Surrogate-model predictions

Calculations on Fm-3m Ni(110) on Fd-3m C(100) with estimated r2SCAN+rVV10 (remark: this method failed a lab check: work of separation) yield an interfacial work of separation of 4.21 J m-2.

With estimated r2SCAN+rVV10, we obtain for TiAlN2(001) [rock salt (100)]/LiZnN(110) (remark: this method failed a lab check: work of separation) an interfacial work of separation of 1.93 J m-2.

Calculations on Pm-3m ZrRh3(110) on Fm-3m K2Se(111) with estimated r2SCAN+rVV10 (remark: this method failed a lab check: work of separation) yield an interfacial work of separation of 0.99 J m-2.

Calculations on Zr5Te4(110)/ZrSiO4(110) with estimated r2SCAN+rVV10 (remark: this method failed a lab check: work of separation) yield an interfacial work of separation of 0.72 J m-2.